Estimates, from a fitted model

For each compound: ML-estimated bandgap [electron volts]; ML-estimated volume per atom [Å³]; ML-estimated thermal conductivity [W/(m K)]
CaC4.75Sn0.25O5 is 3.7 14.2 3.09
nickel manganese oxide Ni₀.₉Mn₀.₁O is 3.7 9.3 13.3
TlB₃As₂S₁₀ is 2.5 22 1.39
Rb₄(ZrSe₅)₃ is 1.8 30 0.88
MnC₄N₅.₇O₀.₃ is 4.4 15.3 5.0
rubidium zinc arsenide Rb₄ZnAs₂ is 1.3 40 1.01
rhombohedral Te₃AsF (space group R-3, rhombohedral) is 1.1 28 0.98
strontium cadmium antimonide Sr₃Cd₃Sb₄ is 0.51 31 1.26
Sb2Ir6Si9S13 is 1.7 17.9 6.1
cubic Sb₁.₂Bi₁₀.₈GeO₂₀ (space group I23, cubic) is 3.2 15.8 1.05
BaRu₀.₁Pt₀.₉V₂O₈ is 1.5 14.7 2.35
lithium tin fluoride LiSnF₃ is 4.5 14.3 1.79
In1.8Cu0.2Se2.9 is 1.2 27 1.71
NaLi3Si2N4 is 4.8 10.0 5.3
Cd2Si is 0.51 22 7.4
calcium gallium arsenide Ca₃Ga₂As₄ is 1.2 24 2.01
potassium barium neodymium oxide KBaNd₅O₉ is 4.6 16.6 1.29
P2S3 (space group R-3) is 3.1 23 2.80
YbK₀.₂Ta₂Na₀.₈S₆ is 0.76 21 1.11
BiOBr₀.₀₃I₀.₉₇ is 1.8 24 1.00
RbSbTe₁.₇S₀.₃ is 0.74 37 0.439
orthorhombic SrLa₂Ti₂.₈Ge₀.₂O₁₀ (space group C222, orthorhombic) is 3.4 12.6 1.56
Si₂Os is 0.9 14.0 19.9
tetragonal Tl₄Ge₀.₉₇Si₀.₀₃Te₃ (space group I4/mcm, tetragonal) is 0.42 31 0.444